Estimates from a network trained on simulations for materials that may not exist (not simulated directly).

F-43m GaAs(110) on Fm-3m BaS(100) by ML-r²SCAN+rVV10 with HSE06 band edges → valence band offset (GaAs relative to BaS) 1.2 eV
F-43m CuI(110) on I41/amd HfSiO4(100) by ML-r²SCAN+rVV10 with HSE06 band edges → valence band offset (CuI relative to HfSiO₄) 3.8 eV
Cmcm TlI(010) on P-4m2 AlInP2(100) [zincblende (110)] by ML-r²SCAN+rVV10 with HSE06 band edges → valence band offset (TlI relative to AlInP₂) -0.5 eV
RbH(100) (Fm-3m)/KLaO₂(10-14) (R-3m) heterostructure by ML-r²SCAN+rVV10 with HSE06 band edges → valence band offset (RbH relative to KLaO₂) 0.3 eV
I-42d CuBSe2(101) on P-4m2 AlInP2(001) [zincblende (100)] by ML-r²SCAN+rVV10 with HSE06 band edges → valence band offset (CuBSe₂ relative to AlInP₂) 0.4 eV
Ag₂BaGeS₄(110) (I-42m)/CaCO₃(21-34) (R-3c) heterostructure by ML-r²SCAN+rVV10 with HSE06 band edges → valence band offset (Ag₂BaGeS₄ relative to CaCO₃) 3.0 eV
R-3 CaSnO3(0001) on P63mc BeO(11-20) by ML-r²SCAN+rVV10 with HSE06 band edges → valence band offset (CaSnO₃ relative to BeO) 1.3 eV
GaN(10-10) (P6₃mc)/TmN(100) (Fm-3m) heterostructure by ML-r²SCAN+rVV10 with HSE06 band edges (remark: 4f levels left out) → valence band offset (GaN relative to TmN) -1.3 eV